# Machine-learning estimates for real and hypothetical materials (not simulated directly)

We ran ML-hybrid DFT (HSE06) on Li4Gd4InSn4Pd3 (P21) and found that its estimated band gap E_g is 0.0 eV. When the Rh2Ge/ZnTe(110) interface is calculated with ML-r²SCAN with HSE06 band edges (remark: this method failed a lab check), the n-SBH is 1.2 eV.